| compound | method | remark | work of separation [J m⁻²] |
|---|---|---|---|
| Mg(0001) on NbB(010) (CrB structure) | ML-r²SCAN+rVV10 | this method failed a lab check | 2.6 |
| Cu(001) on SrF2(110) (fluorite structure) | ML-r²SCAN+rVV10 | this method failed a lab check | 0.5 |
| interface between Tl(0001) and bismite-structured Bi2O3(−101) | ML-r²SCAN+rVV10 | this method failed a lab check | 0.4 |
| interface between TiN(001) and BaO-terminated cubic perovskite-structured BaSnO3(001) | ML-r²SCAN+rVV10 | this method failed a lab check | 0.7 |
| interface between Ba(110) and C40-structured NbSi2(11−21) | ML-r²SCAN+rVV10 | this method failed a lab check | 1.8 |
| interface between Ir(111) and olivine-structured BeAl2O4(101) | ML-r²SCAN+rVV10 | this method failed a lab check | 1.3 |
| interface between AgMg(110) and rock salt-structured KBr(001) | ML-r²SCAN+rVV10 | this method failed a lab check | 0.3 |
| interface between Nb(110) and α-MoB-structured WB(110) | ML-r²SCAN+rVV10 | this method failed a lab check | 4.6 |